Surrogate-model predictions

[estimated HSE06] monoclinic HfO2, I_O-Na_i complex: binding energy (Fermi level at the conduction band's bottom) = 0.54 eV
[surrogate HSE06] silicon, nearest-neighbor pair of an extra, interstitial F atom and substitutional Ag on the Si sublattice: binding energy (positive if they attract) (Ag_Si(0) + F_i(+1) → Ag_Si–F_i(+1)) = 0.76 eV
[ML-estimated HSE06] α-Al2O3, complex of W at an Al site and an extra, interstitial Co atom (remark: shallow levels aren't counted): E_C − ε(+6/+5) = 8.02 eV
[ML-HSE06] 4H-SiC, P on Si's site next to Te on C's site: energy released by the reaction P_Si(+1) + Te_C(0) + 2 e⁻ → P_Si–Te_C(-1) = 0.91 eV